Estimated by a model fitted to DFT

Formula & Method & Remark & Work of separation [J/m^2] \\
\hline
FeAl$_3$Si$_2$(001) [Pbcn] on a Ba$_2$CaWO$_6$(110) [I4/m] substrate & surrogate r2SCAN+rVV10 & this method failed a lab check: work of separation & 2.41 \\
Fm-3m Li2Te(111) on Fm-3m Mg2Ge(111) & surrogate r2SCAN+rVV10 & - & 1 \\
LaBi(100) [Fm$\bar{3}$m] on a SiTe$_2$(0001) [P$\bar{3}$m1] substrate & surrogate r2SCAN+rVV10 & - & 0.88 \\
Ni$_3$Ge(111) [Pm$\bar{3}$m] on an In$_2$Ge$_2$O$_7$(010) [C2/m] substrate & surrogate r2SCAN+rVV10 & this method failed a lab check: work of separation & 1.51 \\
Zr$_2$Si(101) [I4/mcm] on a TaNi$_3$(010) [Pmmn] substrate & surrogate r2SCAN+rVV10 & - & 4.5 \\
Pm-3m BaNbO3(100) on Pm-3m YPd3(100) & surrogate r2SCAN+rVV10 & - & 2.72 \\
Co$_2$AlSi$_2$(11$\bar{2}$0) [P$\bar{3}$m1] on a SnO$_2$(100) [P4$_2$/mnm] substrate & surrogate r2SCAN+rVV10 & this method failed a lab check: work of separation & 2.29 \\
I4/mcm BaTe2(101) on C2/c Y2SiO5(10-1) & surrogate r2SCAN+rVV10 & - & 0.91 \\